α-In$_2$Se$_3$ monolayer (tetrahedral In down) in contact with TiN(100) by ML-r²SCAN+rVV10 => energy per unit area to separate the interface into unrelaxed slabs 0.6 J m-2
monolayer Bi2Te3 on TiN(110) by ML-r²SCAN+rVV10 => energy per unit area to separate the interface into unrelaxed slabs 1.4 J m-2
GaS monolayer in contact with CuZn(110) by ML-r²SCAN+rVV10 => energy per unit area to separate the interface into unrelaxed slabs 0.3 J m-2
arsenene monolayer in contact with HfN(100) by ML-r²SCAN+rVV10 => energy per unit area to separate the interface into unrelaxed slabs 1.7 J m-2
monolayer SnSe2 on Ti(0001) by ML-r²SCAN+rVV10 => energy per unit area to separate the interface into unrelaxed slabs 7.2 J m-2
MoSSe monolayer (S side down) in contact with Sn(101) by ML-r²SCAN+rVV10 => energy per unit area to separate the interface into unrelaxed slabs 0.4 J m-2
Sb$_2$Te$_3$ monolayer in contact with Rh(100) by ML-r²SCAN+rVV10 => energy per unit area to separate the interface into unrelaxed slabs 3.1 J m-2
MoTe$_2$ monolayer in contact with NiSi$_2$(111) by ML-r²SCAN+rVV10 => energy per unit area to separate the interface into unrelaxed slabs 0.4 J m-2
SnO monolayer in contact with NbS$_2$ by ML-r²SCAN+rVV10 => energy per unit area to separate the interface into unrelaxed slabs 0.3 J m-2
monolayer SnS2 on Al(110) by ML-r²SCAN+rVV10 => energy per unit area to separate the interface into unrelaxed slabs 7.6 J m-2
monolayer GeSe on Ru(0001) by ML-r²SCAN+rVV10 => energy per unit area to separate the interface into unrelaxed slabs 2.5 J m-2
ZrS$_3$ monolayer in contact with Ti(0001) by ML-r²SCAN+rVV10 => energy per unit area to separate the interface into unrelaxed slabs 6.5 J m-2
TiS$_3$ monolayer in contact with Nb(110) by ML-r²SCAN+rVV10 => energy per unit area to separate the interface into unrelaxed slabs 6.3 J m-2
GaS monolayer in contact with As(0001) by ML-r²SCAN+rVV10 => energy per unit area to separate the interface into unrelaxed slabs 0.2 J m-2
MoSi$_2$N$_4$ monolayer in contact with Bi(01$\bar{1}$2) by ML-r²SCAN+rVV10 => energy per unit area to separate the interface into unrelaxed slabs 0.3 J m-2
α-In$_2$Se$_3$ monolayer (tetrahedral In down) in contact with Sb(0001) by ML-r²SCAN+rVV10 => energy per unit area to separate the interface into unrelaxed slabs 0.2 J m-2
ZrSe$_2$ monolayer in contact with PtTe by ML-r²SCAN+rVV10 => energy per unit area to separate the interface into unrelaxed slabs 0.3 J m-2
monolayer GeS on Zn(10-10) by ML-r²SCAN+rVV10 => energy per unit area to separate the interface into unrelaxed slabs 0.5 J m-2
SnO monolayer in contact with CuZn(110) by ML-r²SCAN+rVV10 => energy per unit area to separate the interface into unrelaxed slabs 0.9 J m-2
PdSe$_2$ monolayer in contact with TaC(100) by ML-r²SCAN+rVV10 => energy per unit area to separate the interface into unrelaxed slabs 1.5 J m-2
HfSe$_2$ monolayer in contact with VTe$_2$ by ML-r²SCAN+rVV10 => energy per unit area to separate the interface into unrelaxed slabs 0.3 J m-2
phosphorene monolayer in contact with NbS$_2$ by ML-r²SCAN+rVV10 => energy per unit area to separate the interface into unrelaxed slabs 0.4 J m-2
HfS$_2$ monolayer in contact with ZrSiSe by ML-r²SCAN+rVV10 => energy per unit area to separate the interface into unrelaxed slabs 0.3 J m-2
monolayer MoSe2 on Bi(01-12) by ML-r²SCAN+rVV10 => energy per unit area to separate the interface into unrelaxed slabs 0.4 J m-2